Values estimated by a neural network for real and hypothetical materials (not simulated directly):

[ML-HSE06 + spin-orbit coupling] junction between Si0.75Ge0.1875Sn0.0625 and SiGe (Ge content 3.125%) on Si0.5Ge0.5(001) (remark: this method failed a lab check): conduction band offset ΔEc (positive if lower in Si0.75Ge0.1875Sn0.0625) = -0.3 eV
[ML-HSE06 + spin-orbit coupling] junction between SiGe (Ge content 96.875%) and Si0.125Ge0.84375Sn0.03125 on Ge(110) (remark: this method failed a lab check): conduction band offset ΔEc (positive if lower in Si0.03125Ge0.96875) = 0.0 eV
[ML-HSE06 + spin-orbit coupling] junction between SiGe (Ge content 81.25%) and SiGe (Ge content 65.625%) on ZnSe(001) (remark: this method failed a lab check): conduction band offset ΔEc (positive if lower in Si0.1875Ge0.8125) = -0.1 eV
[ML-HSE06 + spin-orbit coupling] junction between In0.8125Al0.125Ga0.0625As and In0.5Al0.25Ga0.25As on GaSb(001) (remark: this method failed a lab check): conduction band offset ΔEc (positive if lower in In0.8125Al0.125Ga0.0625As) = 0.2 eV
[ML-HSE06 + spin-orbit coupling] junction between AlP and In0.375Al0.3125Ga0.3125P on GaAs(001) (remark: this method failed a lab check): conduction band offset ΔEc (positive if lower in AlP) = 0.5 eV
[ML-HSE06 + spin-orbit coupling] Hg0.1875Zn0.625Cd0.1875S0.4375Se0.5625/GaAs on GaAs(001) (remark: this method failed a lab check): conduction band offset ΔEc (positive if lower in Hg0.1875Zn0.625Cd0.1875S0.4375Se0.5625) = 0.4 eV
[ML-HSE06 + spin-orbit coupling] junction between InGaSb (In content 12.5%) and AlGaSb (Al content 18.75%) on InP(001) (remark: this method failed a lab check): conduction band offset ΔEc (positive if lower in In0.125Ga0.875Sb) = 0.1 eV
[ML-HSE06 + spin-orbit coupling] junction between InGaAs (In content 81.25%) and In0.875Ga0.125As0.5P0.5 on InP(001) (remark: this method failed a lab check): conduction band offset ΔEc (positive if lower in In0.8125Ga0.1875As) = 0.2 eV
[ML-HSE06 + spin-orbit coupling] junction between AlGaAs (Al content 12.5%) and In0.625Al0.375As0.625P0.375 on GaAs(001) (remark: this method failed a lab check): conduction band offset ΔEc (positive if lower in Al0.125Ga0.875As) = 0.0 eV
[ML-HSE06 + spin-orbit coupling] junction between Al0.875Ga0.125As0.9375Sb0.0625 and InAlP (In content 56.25%) on GaAs(110) (remark: this method failed a lab check): conduction band offset ΔEc (positive if lower in Al0.875Ga0.125As0.9375Sb0.0625) = 0.0 eV
[ML-HSE06 + spin-orbit coupling] junction between In0.25Al0.75As0.75Sb0.25 and InGaP (In content 93.75%) on Si(110) (remark: this method failed a lab check): conduction band offset ΔEc (positive if lower in In0.25Al0.75As0.75Sb0.25) = 0.0 eV
[ML-HSE06 + spin-orbit coupling] junction between SiGe (Ge content 28.125%) and GaAsP (P content 18.75%) on GaAs(001) (remark: this method failed a lab check): conduction band offset ΔEc (positive if lower in Si0.71875Ge0.28125) = 0.5 eV
[ML-HSE06 + spin-orbit coupling] junction between AlGaAs (Al content 43.75%) and In0.4375Al0.4375Ga0.125As on GaAs(001) (remark: this method failed a lab check): conduction band offset ΔEc (positive if lower in Al0.4375Ga0.5625As) = -0.3 eV
[ML-HSE06 + spin-orbit coupling] AlSb/Hg0.4375Mg0.5625Se on GaSb(001) (remark: this method failed a lab check): conduction band offset ΔEc (positive if lower in AlSb) = -1.2 eV
[ML-HSE06 + spin-orbit coupling] junction between HgZnTe (Hg content 62.5%) and ZnCdTe (Zn content 31.25%) on CdTe(110) (remark: this method failed a lab check): conduction band offset ΔEc (positive if lower in Hg0.625Zn0.375Te) = 0.7 eV
[ML-HSE06 + spin-orbit coupling] junction between InAlN (In content 12.5%) and GaN on ZnO(0001) (remark: this method failed a lab check): conduction band offset ΔEc (positive if lower in In0.125Al0.875N) = -0.7 eV
[ML-HSE06 + spin-orbit coupling] In0.5625Al0.1875Ga0.25As/In0.1875Ga0.8125As0.9375Sb0.0625 on AlAs0.875P0.125(001) (remark: this method failed a lab check): conduction band offset ΔEc (positive if lower in In0.5625Al0.1875Ga0.25As) = 0.0 eV
[ML-HSE06 + spin-orbit coupling] junction between AlPSb (Sb content 62.5%) and InAlAs (In content 87.5%) on InP(001) (remark: this method failed a lab check): conduction band offset ΔEc (positive if lower in AlP0.375Sb0.625) = -0.8 eV
[ML-HSE06 + spin-orbit coupling] junction between AlGaSb (Al content 12.5%) and AlGaSb (Al content 62.5%) on InP(001) (remark: this method failed a lab check): conduction band offset ΔEc (positive if lower in Al0.125Ga0.875Sb) = 0.0 eV
[ML-HSE06 + spin-orbit coupling] Zn0.875Mg0.125Se0.9375Te0.0625/In0.6875Al0.3125As on InP(110) (remark: this method failed a lab check): conduction band offset ΔEc (positive if lower in Zn0.875Mg0.125Se0.9375Te0.0625) = -0.1 eV
[ML-HSE06 + spin-orbit coupling] junction between In0.375Al0.625As0.5625Sb0.4375 and AlPSb (Sb content 87.5%) on In0.75Al0.25As(001) (remark: this method failed a lab check): conduction band offset ΔEc (positive if lower in In0.375Al0.625As0.5625Sb0.4375) = 0.1 eV
[ML-HSE06 + spin-orbit coupling] junction between SiGe (Ge content 34.375%) and SiGe (Ge content 78.125%) on Si0.75Ge0.25(110) (remark: this method failed a lab check): conduction band offset ΔEc (positive if lower in Si0.65625Ge0.34375) = 0.1 eV
[ML-HSE06 + spin-orbit coupling] junction between InP and CdMgSe (Cd content 31.25%) on GaAs(001) (remark: this method failed a lab check): conduction band offset ΔEc (positive if lower in InP) = 0.3 eV
[ML-HSE06 + spin-orbit coupling] junction between CdMgTe (Cd content 62.5%) and CdTe on InSb(110) (remark: this method failed a lab check): conduction band offset ΔEc (positive if lower in Cd0.625Mg0.375Te) = -0.3 eV
[ML-HSE06 + spin-orbit coupling] junction between In0.375Al0.4375Ga0.1875As0.4375Sb0.5625 and In0.375Al0.625As0.6875Sb0.3125 on InP(001) (remark: this method failed a lab check): conduction band offset ΔEc (positive if lower in In0.375Al0.4375Ga0.1875As0.4375Sb0.5625) = 0.0 eV
[ML-HSE06 + spin-orbit coupling] junction between AlAsSb (Sb content 68.75%) and AlAsSb (Sb content 93.75%) on InAs(001) (remark: this method failed a lab check): conduction band offset ΔEc (positive if lower in AlAs0.3125Sb0.6875) = 0.2 eV
[ML-HSE06 + spin-orbit coupling] Hg0.0625Cd0.125Mg0.8125S0.3125Te0.6875/Hg0.3125Mg0.6875Se0.1875Te0.8125 on MgSe0.1875Te0.8125(110) (remark: this method failed a lab check): conduction band offset ΔEc (positive if lower in Hg0.0625Cd0.125Mg0.8125S0.3125Te0.6875) = -0.2 eV
[ML-HSE06 + spin-orbit coupling] junction between AlGaN (Al content 31.25%) and In0.0625Al0.4375Ga0.5N on GaN(0001) (remark: this method failed a lab check): conduction band offset ΔEc (positive if lower in Al0.3125Ga0.6875N) = -0.1 eV
[ML-HSE06 + spin-orbit coupling] junction between GaAsP (P content 43.75%) and GaAsP (P content 87.5%) on InP(001) (remark: this method failed a lab check): conduction band offset ΔEc (positive if lower in GaAs0.5625P0.4375) = -0.1 eV
[ML-HSE06 + spin-orbit coupling] junction between GaAsSb (Sb content 50%) and GaAsSb (Sb content 25%) on GaSb(001) (remark: this method failed a lab check): conduction band offset ΔEc (positive if lower in GaAs0.5Sb0.5) = -0.2 eV
[ML-HSE06 + spin-orbit coupling] junction between SiGe (Ge content 6.25%) and Si on Ge(110) (remark: this method failed a lab check): conduction band offset ΔEc (positive if lower in Si0.9375Ge0.0625) = 0.0 eV
[ML-HSE06 + spin-orbit coupling] junction between In0.25Ga0.75As0.375P0.625 and In0.625Al0.3125Ga0.0625P on ZnSe(110) (remark: this method failed a lab check): conduction band offset ΔEc (positive if lower in In0.25Ga0.75As0.375P0.625) = 0.1 eV